Surrogate-model predictions

quartz (silicon dioxide) (P3<sub>2</sub>21), complex formed by Se at the O position and F at an interstitial site / ML-HSE06 / binding energy ((Se<sub>O</sub>-F<sub>i</sub>)<sup>2+</sup> from Se<sub>O</sub><sup>+</sup> + F<sub>i</sub><sup>+</sup>, energy released on pairing) 2.69 eV
hafnium dioxide (HfO<sub>2</sub>) (Pca2<sub>1</sub>), complex formed by Mg at the Hf position and Re at the Hf position / surrogate HSE06 / binding energy (Fermi level in the middle of the gap, energy released on pairing) 0.51 eV
3C-SiC (F-43m), Al on C's site next to B on C's site / surrogate HSE06 / binding energy ((Al<sub>C</sub>-B<sub>C</sub>)<sup>+</sup> from Al<sub>C</sub><sup>+</sup> + B<sub>C</sub><sup>0</sup>, energy released on pairing) 1.29 eV
c-elemental silicon, complex formed by Sc on a lattice site and C at an interstitial site / estimated HSE06 / binding energy (neutral pair from neutral constituents, energy released on pairing) 1.52 eV
sapphire (aluminium oxide), complex formed by La at the Al position and Si at the O position / ML-estimated HSE06 / binding energy ((La<sub>Al</sub>-Si<sub>O</sub>)<sup>0</sup> from La<sub>Al</sub><sup>0</sup> + Si<sub>O</sub><sup>0</sup>, energy released on pairing) 0.99 eV
wurtzite gallium(III) nitride (P6<sub>3</sub>mc), complex formed by S at the N position and Mn at an interstitial site / surrogate HSE06 / binding energy (neutral pair from neutral constituents, energy released on pairing) -0.11 eV
monoclinic zirconium oxide (P2<sub>1</sub>/c), complex formed by La at the Zr position and Te at the O position / estimated HSE06 / binding energy (Fermi level at the conduction band minimum, energy released on pairing) 0.48 eV